Estimated by a model fitted to DFT

With estimated r2SCAN+rVV10, we obtain for B2 VTc(110) on trigonal SrSb2O6(10-11) (remark: this method failed a lab check: work of separation) a work of separation per unit area of 2.84 J/m². Calculations on trigonal Ti6O(10-10) on orthorhombic SrSn(010) with estimated r2SCAN+rVV10 yield a work of separation per unit area of 1.92 J/m². Calculations on P4/mmm FePt(001) on Fd-3m LaPt2(111) with estimated r2SCAN+rVV10 yield a work of separation per unit area of 3.47 J/m². With estimated r2SCAN+rVV10, we obtain for F-43m GaP(110) on Fm-3m Cs2PbCl6(110) a work of separation per unit area of 0.51 J/m².